Surrogate-model predictions

Compound, Space group, System, Method, Result
bixbyite In2O3, -, one Re atom in place of a host In atom paired with Ca occupying one In site at nearest-neighbour distance, surrogate HSE06, binding energy (positive if they attract) (Ca_In(-1) + Re_In(+4) → Ca_In–Re_In(+3)) 1.66 eV
c-Si, -, C_Si-Co_i complex, ML-predicted HSE06, binding energy with pair and constituents neutral 0.08 eV
rutile TiO2, -, La occupying one Ti site next to the V_O defect, ML-HSE06, binding energy (positive if they attract) (La_Ti(-1) + v_O(+2) → La_Ti–v_O(+1)) 0.39 eV
alpha-Al2O3, -, interstitial N and substitutional Y on the Al site side by side, surrogate HSE06, equilibrium binding energy at the conduction band's bottom 0.35 eV
"SiGe, ordered as zinc blende (the real alloy is random)", -, complex of an As atom occupying a Si site and a Sn atom occupying a Si site, estimated HSE06, binding energy (positive if they attract) (between neutral defects) 0.01 eV
diamond-cubic Ge, -, Pd on Ge's site next to S on Ge's site, estimated HSE06, binding energy of the 0 complex 1.53 eV
β-Si3N4, -, Sr-on-Si substitution next to an extra O atom between lattice sites, surrogate HSE06, charge-neutral pair binding energy 1.76 eV
wurtzite AlN, P63mc, 1NN complex of an extra Ni atom between lattice sites with Ca at a site normally held by Al, ML-predicted HSE06, binding energy in the neutral charge state 2.55 eV
h-BN, P63/mmc, first-neighbour pair formed by one Sc atom in place of a host B atom and a vacancy left by a missing N atom, ML-estimated HSE06, binding energy (positive if they attract) (between neutral defects) 3.5 eV
zinc-blende InP, -, Hf_In-Si_In pair, ML-estimated HSE06, binding energy (positive if they attract) (between neutral defects) -0.3 eV
β-Ga2O3, -, C on O's site next to interstitial Na, ML-HSE06, binding energy when E_F lies at the conduction band's bottom 1.07 eV
wurtzite ZnO, P63mc, P replacing a Zn atom paired with a Be_i interstitial, ML-estimated HSE06, binding energy with pair and constituents neutral -0.19 eV